{"formula": "(100)-oriented YMnC2 surface", "sg": "Pnma", "xc": "ML-DFT (r2SCAN)", "work function [eV]": 3.41}
{"formula": "La3Zr2In10Pt20", "sg": "C2/m", "xc": "ML-DFT (r2SCAN)", "plasma frequency [eV]": 2.74}
{"formula": "SrFe2Bi2", "sg": "P2_1/m", "xc": "ML-DFT (r2SCAN)", "formation energy [eV/atom]": -0.15}
{"formula": "(0001)-oriented TlGeAsO6 surface", "sg": "P-31c", "case": "from the bulk band edges", "xc": "ML-r²SCAN+rVV10", "ionization energy [eV]": 7.43}
{"formula": "P63/mmc Er(10-10) on Fd-3m Ca2Ta2O7(100)", "xc": "ML-r²SCAN+rVV10 with HSE06 band edges", "remark": "this method failed a lab check; 4f levels left out", "electron barrier [eV]": 0.62}
{"formula": "single-layer PbI2 contacted by Fe(110)", "xc": "ML-r²SCAN+rVV10 with HSE06 band edges", "remark": "this method failed a lab check", "electron barrier [eV]": 0.66}
{"formula": "(111)-oriented ZnAl6GeP8 surface", "sg": "Pmn2_1", "xc": "an ML model of the study of adsorption in HSE06+D4 (starting from r²SCAN+rVV10's structures)", "adsorption energy of O by HSE06+D4 [eV]": -0.12}
{"formula": "Ba2FeAs2O6", "sg": "P-4n2", "xc": "ML-PBEsol+U", "electronic permittivity": 4.04}
{"formula": "(010)-oriented RuRh5Sb6 surface", "sg": "Pmc2_1", "xc": "ML-r²SCAN+rVV10", "surface energy [J/m2]": 1.41}
{"formula": "non-crystalline In22B18O60", "xc": "ML-r²SCAN with HSE06's shift", "remark": "a learned potential made the glass; this method failed a lab check", "estimated Tauc gap [eV]": 3.32}
{"formula": "CrRh8Pt2", "sg": "C2/m", "xc": "ML-DFT (r2SCAN)", "phonon-limited resistivity at 300 K [μΩ cm]": 19.9}
{"formula": "LiTb4Ni", "sg": "F-43m", "xc": "ML-DFT (r2SCAN)", "formation energy [eV/atom]": -0.12}
{"formula": "monolayer BiOCl on NiAl(110)", "xc": "ML-r²SCAN+rVV10 with HSE06 band edges", "remark": "this method failed a lab check", "electron barrier [eV]": -0.01}
{"formula": "ZnTe/In0.25Al0.75P on AlAs0.4375Sb0.5625(001)", "xc": "ML-HSE06 with spin–orbit coupling", "remark": "this method failed a lab check", "electron barrier from the first layer into the second [eV]": -0.88}
{"formula": "Cu2SiS3", "sg": "Imm2", "xc": "ML-r²SCAN+rVV10", "formation energy [eV/atom]": -0.54}
{"formula": "interface of Al0.125Ga0.875As with AlSb grown on GaAs(001)", "xc": "ML-HSE06 with spin–orbit coupling", "remark": "this method failed a lab check", "hole barrier from the first layer into the second [eV]": -0.79}
{"formula": "(001)-oriented BeGa2Te2 surface", "sg": "Ibam", "case": "from the bulk band edges", "xc": "ML-hybrid DFT (HSE06)", "ionization energy [eV]": 4.55}
{"formula": "single-layer α-In2Se3 (tetrahedral In down) contacted by CoSi2(110)", "xc": "ML-r²SCAN+rVV10", "unrelaxed work of separation [J/m²]": 0.82}
{"formula": "TiMnCo5Os5", "sg": "P4/mmm", "xc": "ML-DFT (r2SCAN)", "plasma frequency [eV]": 3.71}
{"formula": "NaZnSiO3(OH)", "sg": "P2_12_12_1", "xc": "ML-DFT (r2SCAN)", "hole mass [m_e]": 5.8}
{"formula": "interface of ZnO with Mg0.3125Cd0.25Zn0.4375O grown on Mg0.1875Zn0.8125O(0001)", "xc": "ML-HSE06 with spin–orbit coupling", "remark": "this method failed a lab check", "electron barrier from the first layer into the second [eV]": -0.18}
{"formula": "SiAs2O7", "sg": "C2/c", "case": "aluminum dopant on a silicon site (Al_Si)", "xc": "ML-DD-RSH-CAM", "remark": "further charges may be stable", "transition level above valence band (0/-1) [eV]": 2.46}
{"formula": "MgZn4Ga4P4S5", "sg": "P4/nmm", "xc": "ML-r²SCAN+rVV10", "hole mass [m_e]": 0.55}
{"formula": "interface of AlAs with In0.5Al0.5As0.25P0.75 grown on GaAs(110)", "xc": "ML-HSE06 with spin–orbit coupling", "remark": "this method failed a lab check", "hole barrier from the first layer into the second [eV]": -0.01}
{"formula": "(001)-oriented Ba7In2S6F8 surface", "sg": "C2/m", "case": "from the bulk band edges", "xc": "ML-DFT (r2SCAN)", "ionization energy [eV]": 4.70}
{"formula": "non-crystalline B0.537C0.084N0.379:H (5 at.% H, ρ = 3.013 g/cm³)", "xc": "ML-r²SCAN+rVV10", "remark": "a learned potential made the glass", "formation energy [eV/atom]": -0.54}
{"formula": "stack with a mixed oxide of niobium (50%) and radium (50%) between amorphous SiO2 and amorphous HfO2", "xc": "ML-DFT (r2SCAN)", "remark": "a learned potential made the glass; this method failed a lab check; the HfO2 is largely crystalline", "threshold shift [V]": -0.772}
{"formula": "CaGaO(BO3)", "sg": "Ccc2", "case": "molybdenum dopant on a gallium site (Mo_Ga)", "xc": "ML-r²SCAN with HSE06 band edges", "remark": "further charges may be stable", "transition level above valence band (+1/0) [eV]": 4.12}
{"formula": "non-crystalline Si22.9Ta8.9O68.2", "xc": "an ML model of a learned potential", "density [g/cm³]": 3.54}
{"formula": "C14H10Cl2N2", "sg": "P2_1/c", "xc": "ML-r²SCAN+rVV10", "mean electron effective mass [m_e]": 4.6}
{"formula": "K2SrMg2O4", "sg": "C2/m", "xc": "ML-DFT (r2SCAN)", "hole mass [m_e]": 4.4}
{"formula": "ZnGeO3(0001) covered by Co2MnGa(111), coincidence cell 2", "xc": "ML-r²SCAN+rVV10", "remark": "this method failed a lab check", "work of separation [J/m²]": 1.84}